Estimated by a model fitted to DFT

estimated r2SCAN run on 3C-SiC, interstitially diffusing N [+3] finished: migration barrier = 2.4 eV
estimated r2SCAN run on La2O3 in P-3m1, yttrium migration by the interstitial mechanism, hexagonal, charge +1 finished: migration barrier = 1.31 eV
ML-HSE06 run on Ge in Fd-3m, -2 state of the Mg_Ge-V_Ge pair, diamond-cubic finished: hopping barrier for long-range diffusion = 1.33 eV
surrogate r2SCAN run on Y3Al5O12 in Ia-3d, In interstitial, q = +3, garnet finished: diffusion barrier = 1.08 eV
ML-HSE06 run on diamond, Mo_i with charge +2 finished: long-range migration barrier = 2.67 eV
estimated r2SCAN run on bixbyite In2O3, B in interstitial configuration, q = +1 finished: migration barrier = 1.68 eV
surrogate HSE06 run on CdTe in F-43m, O substituting Te and migrating via a Te vacancy [+2], zinc-blende finished: energy barrier for diffusion (excluding formation) = 1.18 eV